Estimates, from a fitted model

ML-estimated lattice thermal conductivity [W/mK]:
Sr3Eu2Zn10Sb10: 1.30
Si0.099Ge0.891Ti0.02Te (R3m): 1.28
Ag0.01Bi2TeSe1.94As0.06: 0.67
Ca5Si2Sb6: 1.37
GeSc3SbTe7: 0.89
RuGe0.2As2Te0.8: 2.90
TlCd5Cl11: 0.86
Sn3Pd2: 1.48
Ni0.1785Fe0.6715V2Se4: 3.16
Ga1.7Ge0.3Cu: 2.27
YbSr2Bi2: 1.47
FeSi0.98Ge0.02: 12.3
FeSnCl: 2.62
Li5MgAg2As2P: 1.40
RuGe0.03Sb2Te0.97: 1.67
YbBe2Sb2 (P-3m1): 6.6
NiPdSb6: 2.07
TbCd2Sb2: 1.79
Sn2MoSe6: 2.32
PdGeS: 10.3
NbFeAl: 12.8
RuGe0.38Sb2Te0.62 (Im-3): 1.71
GdMg2Pd7Sb4Zn2: 1.30
BaBiSeO: 1.00
TiPCo: 18.5
CoNb4S8 (P63/mmc): 7.0
Nb0.72Ta0.08CoSb: 3.39
Ni2As: 2.73
Zr3Os: 4.53
Ce3Zn2As6: 2.55
Na2SnHgTe4: 0.331
Cu0.01Bi1.98Sb0.02S3: 0.92